These calculated values have been blurred a little, so none is exact

When Nb on the Hf site paired with a F atom at an interstitial site in monoclinic HfO2 is calculated with approximate HSE06 (remark: Nb_Hf–F_i can rearrange into a lower defect; F_i can rearrange into a lower defect), the binding energy of the -2 complex is 0.09 eV.